Q: What does ML-r²SCAN+U give for Sr<sub>2</sub>MnO<sub>4</sub> [P4<sub>3</sub>22] (evaluated at temperature T = 300 K)?
A: The isotopically pure κ<sub>ph</sub> is 3.17 W/m-K.

Q: What does ML-r²SCAN give for In2GaAlN4 [I-4] (at 300 K)?
A: The isotopically pure κ<sub>ph</sub> is 59 W/m-K.

Q: What does ML-r²SCAN give for YTa<sub>7</sub>O<sub>19</sub> [P-6c2]?
A: The lattice contribution to the thermal conductivity at 300 K (directional average, single isotope per element, r2SCAN + BTE) is 2.10 W/m-K.

Q: What does ML-r²SCAN+U give for KCoO<sub>2</sub> [R-3m] (evaluated at temperature T = 300 K)?
A: The isotopically pure κ<sub>ph</sub> is 34 W/m-K.